Approximate values from a learned model (not simulated directly)

| Formula | Functional | Dens. [g cm⁻³] |
|---|---|---|
| amorphous S-Ge (24 at.% Ge, balance S) | an ML model of a learned potential | 2.27 |
| amorphous Si65Al23Nb12 oxide | an ML model of a learned potential | 2.52 |
| amorphous SiTiAlON (18.3 at.% Si, 12.7 at.% Ti, 4.2 at.% Al, 57.6 at.% O and 7.1 at.% N) | an ML model of a learned potential | 2.89 |
| amorphous SiYAlTiON (18.9 at.% Si, 12.1 at.% Y, 4.9 at.% Al, 1.9 at.% Ti, 52.2 at.% O and 9.9 at.% N) | an ML model of a learned potential | 3.54 |